Machine-learning estimates, not calculations

| Crystal | Method | Remark | Work of separation [J/m²] |
|---|---|---|---|
| P4/mmm FePt(001) on Pbam Ca2SnO4(101) | ML-estimated r2SCAN+rVV10 | this method failed a lab check: work of separation | 1.39 |
| CoB(210)/LaPb3(100) interface | ML-estimated r2SCAN+rVV10 | - | 2.32 |
| Pm-3n V3Sn(100) on Pnma TiSi(210) | ML-estimated r2SCAN+rVV10 | - | 3.55 |
| Cu2SnTe3(101)/Cu2WS4(001) interface | ML-estimated r2SCAN+rVV10 | this method failed a lab check: work of separation | 0.31 |